These calculated values have been blurred a little, so none is exact

We ran approximate HSE on Ca on Ga's site next to Ge on Ga's site in wurtzite GaN (space group P63mc) and found that its pair binding energy (p-type limit, EF = Ev, energy cost of separating the pair) is 0.17 eV. We ran approximate HSE on Ca on Zr's site next to Mg on Zr's site in monoclinic ZrO2 (space group P21/c) (remark: the host may rearrange around Ca_Zr–Mg_Zr(0); the host may rearrange around Ca_Zr(0)) and found that its pair binding energy (neutral defects, energy cost of separating the pair) is 0.67 eV. We ran approximate HSE on the C–Nb complex (C_O–Nb_Hf) in monoclinic hafnium oxide and found that its pair binding energy (EF = Ev + Eg/2, energy cost of separating the pair) is 1.01 eV. We ran approximate HSE on the In–C complex (In_Si–C_i) in c-silicon and found that its pair binding energy (In_Si^-1 + C_i^0 ⇌ (In_Si–C_i)^-1, energy cost of separating the pair) is 0.75 eV. When Hf on Al's site next to a vacancy of O in α-Al2O3 (space group R-3c) is calculated with approximate HSE, the pair binding energy (Hf_Al^-1 + Vac_O^0 ⇌ (Hf_Al–Vac_O)^-1, energy cost of separating the pair) is 2.15 eV. We ran approximate HSE on the S–H complex (S_C–H_i) in 4H-silicon carbide (space group No. 186) and found that its pair binding energy (S_C^+2 + H_i^-1 ⇌ (S_C–H_i)^+1, energy cost of separating the pair) is 2.02 eV. We ran approximate HSE on the B–C complex (B_Al–C_N) in wurtzite aluminum nitride (space group No. 186) and found that its pair binding energy (B_Al^0 + C_N^-1 ⇌ (B_Al–C_N)^-1, energy cost of separating the pair) is 0.38 eV. We ran approximate HSE on the N–H complex (N_O–H_i) in alpha-quartz silica and found that its pair binding energy (N_O^0 + H_i^+1 ⇌ (N_O–H_i)^+1, energy cost of separating the pair) is 0.82 eV.